Crystal	Functional	Interface dipole (ID) [eV]
monoclinic Y2SiO5(20-1)/tetragonal CdZnTe2(100) [zincblende (110)] interface, lattice match 3	ML-r2SCAN+rVV10	-0.89
tetragonal Mo3B2(201)/tetragonal Cu2WS4(001) interface	ML-r2SCAN+rVV10	-0.14
fcc Au(110)/cubic BaO(100) interface	ML-r2SCAN+rVV10	2.72
tetragonal NbAs(001)/cubic ScN(100) interface	ML-r2SCAN+rVV10	0.91
cubic NaBr(100)/hexagonal AlN(11-20) interface	ML-r2SCAN+rVV10	-0.95
P-6m2 MoP(10-10) on Fd-3m Ge(110), fit 2	ML-r2SCAN+rVV10	0.90
rhombohedral B6As(10-11)/tetragonal Ba2SnO4(001) interface	ML-r2SCAN+rVV10	3.18
orthorhombic Ag3PS4(010)/monoclinic NiPS3(001) interface	ML-r2SCAN+rVV10	0.18
tetragonal MgF2(110)/tetragonal Bi2OS2(001) interface	ML-r2SCAN+rVV10	0.38
spinel MgIn2S4(100)/cubic KZnF3(110) interface, lattice match 2	ML-r2SCAN+rVV10	0.63
I23 Bi12SiO20(100) on Cmcm InVO4(011)	ML-r2SCAN+rVV10	-1.39
cubic NaF(100)/tetragonal K2PdCl4(100) interface	ML-r2SCAN+rVV10	0.54
β-Mo2N(001)/hexagonal AlN(0001)B interface, lattice match 3	ML-r2SCAN+rVV10	-0.28
orthorhombic Te2SO7(010)/trigonal BaMg2Sb2(10-11) interface	ML-r2SCAN+rVV10	0.51
L-Mg2NF(001)/cubic Si(110) interface, lattice match 2	ML-r2SCAN+rVV10	-2.30
antiperovskite Ti3InN(111)/rhombohedral CdCN2(11-20) interface	ML-r2SCAN+rVV10	1.14